Estimates, from a fitted model

ML-estimated Debye θ [K]
HfNbI, 190
SbRu2C6O6F7, 200
FeIr0.9Rh0.1, 350
CaAlGe, 290
Al2NiSe4, 230
Sr2.57La0.43Sn0.77Bi2.23Se8, 200
Cd0.75Zn0.25Te, 170
KMnC6F3O3, 260
TbScIn, 240
cubic La2B3 (I-43d), 410
Sn1.01Co0.1485Fe0.3465Ni0.495, 310
HfRh2Y, 260
Ti2Li2Sb2O, 250
hexagonal Sn0.98Al0.02 (P63/mmc), 190
ErCo3Ru4O12, 480
EuV0.95Ti0.05O3, 510
Dy2.4FeMg2.6, 250
Rh0.3Ru0.7, 510
Mn3CP, 500
InFe, 280
SrBaAs2CoO8, 350
Hf0.77Nb0.23, 150
ClF (chlorine monofluoride), 170
TaReGe, 300